Surrogate-model predictions

ML-estimated r2SCAN+rVV10 predicts that Ba(110) on V-ended VB2(0001) (aluminium diboride structure) (remark: this method has passed no lab check, and failed one on pairs that react) has a work of separation of 1.79 J/m².
ML-estimated r2SCAN+rVV10 gives P4/mmm PdHg(101) on P-3m1 Ta2C(01-11) a work of separation of 2.69 J/m².
ML-estimated r2SCAN+rVV10 gives lead chlorofluoride (001) [P4/nmm]/ruthenium disulfide (100) [Pa-3] a work of separation of 0.82 J/m².
ML-estimated r2SCAN+rVV10 gives Pm-3m TiRe(100) on C2/m Y2Si2O7(110) (remark: this method failed a lab check: work of separation) a work of separation of 1.51 J/m².
ML-estimated r2SCAN+rVV10 predicts that calcium (100) [Fm-3m]/titanium nitride (100) [Fm-3m] has a work of separation of 0.95 J/m².
ML-estimated r2SCAN+rVV10 predicts that AgMg (110)/nickel disilicide (110) (fluorite type) (remark: this method has passed no lab check, and failed one on pairs that react) has a work of separation of 1.97 J/m².
ML-estimated r2SCAN+rVV10 gives aluminum nitride (10-10) [P63mc]/beryllium selenide (100) [F-43m] a work of separation of 1.83 J/m².
ML-estimated r2SCAN+rVV10 predicts that dinickel silicide (100) [Pnma]/PdHg (101) [P4/mmm] has a work of separation of 2.52 J/m².
ML-estimated r2SCAN+rVV10 predicts that gallium arsenide (111)A [F-43m]/magnesium iodide (0001) [P-3m1] has a work of separation of 0.28 J/m².
ML-estimated r2SCAN+rVV10 predicts that Cmcm Pd3S(001) on Fdd2 Y3Ge5(010) has a work of separation of 2.98 J/m².
ML-estimated r2SCAN+rVV10 gives palladium monosilicide (111) [Pnma]/tin dioxide (100) [P42/mnm] (remark: this method failed a lab check: work of separation) a work of separation of 1.9 J/m².
ML-estimated r2SCAN+rVV10 predicts that hafnium ditelluride (0001) [P-3m1]/barium zinc oxysulfide (110) [Cmcm] (remark: this method failed a lab check: work of separation) has a work of separation of 0.48 J/m².